Estimates for ideal, clean interfaces

According to ML-predicted r²SCAN+rVV10, α-Li₃N (10-10) with a monoclinic YTaO₄ (010) overlayer has a work of separation per unit area of 1.33 J m⁻².
According to ML-predicted r²SCAN+rVV10, the interface between V (110) and SnO₂ (110) (remark: this method failed a lab check: a work of adhesion's change between two substrates) has an interface separation energy of 4.6 J m⁻².
According to ML-predicted r²SCAN+rVV10, tetragonal Ga₂AsP (112) [zincblende (110)] with a fcc Pd (110) overlayer (remark: this method failed a lab check: work of separation) has a work of separation per unit area of 3.12 J m⁻².
According to ML-predicted r²SCAN+rVV10, SiC (110) [F-43m] with a C40 NbGe₂ (0001) overlayer (remark: this method failed a lab check: work of separation) has a work of separation per unit area of 2.98 J m⁻².
According to ML-predicted r²SCAN+rVV10, Fm-3m Ag(100) on Fd-3m MgRh2O4(100) (remark: this method failed a lab check: work of separation) has a work of separation per unit area of 1.57 J m⁻².
According to ML-predicted r²SCAN+rVV10, P6/mmm NbB2(0001) on P21/c MoO2(10-1) has a work of separation per unit area of 3.74 J m⁻².
According to ML-predicted r²SCAN+rVV10, orthorhombic CoGe₂ (110) with a delafossite PtCoO₂ (01-12) overlayer has a work of separation per unit area of 2.25 J m⁻².
According to ML-predicted r²SCAN+rVV10, P3121 BiPO4(0001) on Fd-3m C(110) has a work of separation per unit area of 1.25 J m⁻².
According to ML-predicted r²SCAN+rVV10, Fm-3m Co(100) on P-3m1 Zr5Te6(10-10) has a work of separation per unit area of 2.47 J m⁻².
According to ML-predicted r²SCAN+rVV10, Fd-3m PrPt2(110) on Fm-3m Rb2O(110) (remark: this method failed a lab check: work of separation) has a work of separation per unit area of 1.55 J m⁻².
At the ML-predicted r²SCAN+rVV10 level, cubic Cs₂GeF₆ (111) with a trigonal Ta₂C (0001) overlayer (remark: this method failed a lab check: work of separation) shows a work of separation per unit area of 0.53 J m⁻².
At the ML-predicted r²SCAN+rVV10 level, cubic Na₂S (110) with a CrB-type TaB (010) overlayer (remark: this method failed a lab check: work of separation) shows a work of separation per unit area of 1.32 J m⁻².
According to ML-predicted r²SCAN+rVV10, hexagonal AlN (0001)A with an orthorhombic Cu₃Sn (001) overlayer (remark: this method failed a lab check: work of separation) has a work of separation per unit area of 2.14 J m⁻².
According to ML-predicted r²SCAN+rVV10, orthorhombic BaNb₂O₆ (010) with a fcc Cu (100) overlayer (remark: this method failed a lab check: work of separation) has a work of separation per unit area of 0.85 J m⁻².
At the ML-predicted r²SCAN+rVV10 level, cubic Cs₂TeCl₆ (111) with a rhombohedral CrBr₃ (0001) overlayer shows a work of separation per unit area of 0.22 J m⁻².
At the ML-predicted r²SCAN+rVV10 level, P63/mmc PdTe(10-10) on P63/mmc Mg(0001) shows a work of separation per unit area of 1.37 J m⁻².